Surrogate-model predictions

Ir (100) with a Nb3Te (111) overlayer by ML-predicted r2SCAN+rVV10 → work of separation 5.4 J/m²
BaMoO4 (112) with an YB4 (100) overlayer by ML-predicted r2SCAN+rVV10 (remark: this method failed a lab check: work of separation) → work of separation 1.2 J/m²
Pnnm InS(101) on F-43m SiC(111)B by ML-predicted r2SCAN+rVV10 → work of separation 1.6 J/m²
TiTc (110) with a PtSe2 (0001) overlayer by ML-predicted r2SCAN+rVV10 → work of separation 2.2 J/m²
YCuO2 (11-20) with an YH2 (111) overlayer by ML-predicted r2SCAN+rVV10 (remark: this method failed a lab check: work of separation) → work of separation 1.2 J/m²
δ-NbN (100) with a Sc3InN (100) overlayer by ML-predicted r2SCAN+rVV10 → work of separation 3.9 J/m²
P21/m ZrTe3(001) on Pm-3m TbHg(100) by ML-predicted r2SCAN+rVV10 → work of separation 2.2 J/m²
cubic CdSe (100) with a RuAl (100) overlayer by ML-predicted r2SCAN+rVV10 (remark: this method failed a lab check: work of separation) → work of separation 2.8 J/m²
TiN (100) with a Cu (100) overlayer by ML-predicted r2SCAN+rVV10 → work of separation 1.8 J/m²
Pm-3m TmMg(100) on Pnma SrCaGe(100) by ML-predicted r2SCAN+rVV10 (remark: this method failed a lab check: work of separation) → work of separation 1.3 J/m²
MgTiO3 (01-12) with a ZrSi2 (001) overlayer by ML-predicted r2SCAN+rVV10 (remark: this method failed a lab check: work of separation) → work of separation 1.4 J/m²
Fm-3m Pt(111) on Pm-3m ScPt(111) by ML-predicted r2SCAN+rVV10 → work of separation 4 J/m²
Ac (111) with a Ni (100) overlayer by ML-predicted r2SCAN+rVV10 → work of separation 3.3 J/m²
TiH2 (112) with a HfGe2 (001) overlayer by ML-predicted r2SCAN+rVV10 → work of separation 2.1 J/m²
Ru5Si3 (110) with a HoS (100) overlayer by ML-predicted r2SCAN+rVV10 → work of separation 2.6 J/m²
Hf (0001)–anti-anatase-type Mo2N (100) interface by ML-predicted r2SCAN+rVV10 (remark: this method has passed no lab check, and failed one on pairs that react) → work of separation 4.2 J/m²